A fitted model's guesses (not first-principles results)

ML-r²SCAN+rVV10 run on aluminum hafnium oxynitride glass (Al0.63Hf0.37O0.361N0.883) (remark: a learned potential made the glass) finished: E = 185 GPa
ML-DFT-r2SCAN run on C5H4ClN3O2 [Pnma] finished: r2SCAN high-frequency relative permittivity = 3.01
ML-r²SCAN+rVV10 run on Se2Sn2TeTl2 [R-3m] finished: formation enthalpy = -0.41 eV per atom
ML-HSE06 + SOC run on In0.0625Ga0.9375As0.6875P0.3125/AlP interface, pseudomorphic on GaAs(001) (remark: this method failed a lab check) finished: band offset CBM(second layer) − CBM(first layer) = -0.42 eV
ML-r²SCAN on a learned potential's paths run on Cd14O8PSe7 [Amm2], Cd_i migration, ion charge: 2, path: the easiest finished: diffusion barrier = 0.44 eV
ML-DFT-r2SCAN run on amorphous SiO2/HfO2 with a mixed-oxide dipole layer (75% Nb, 25% Ti) (remark: a learned potential made the glass; this method failed a lab check; the HfO2 is largely crystalline) finished: Vth change = -0.198 V
ML-r²SCAN with HSE06's shift run on amorphous W45Ta27Te18Ti10 oxide (remark: a learned potential made the glass; this method failed a lab check) finished: predicted band gap energy by the Tauc method = 3.93 eV
an ML model of a learned potential run on silicon yttrium oxynitride glass (Si0.79Y0.21O1.426N0.313) finished: volumetric mass density = 3.03 g/cm3